formula; symmetry; theory; remark; result
R-3m Bi(01-12) on I222 Ag2BaSnSe4(010); -; ML-r2SCAN+rVV10; this method failed a lab check; work of separation 0.32 J m⁻²
Ni₂₃Ge₆Se₄; Amm2; ML-r2SCAN+rVV10; -; estimated energy band gap 0.00 eV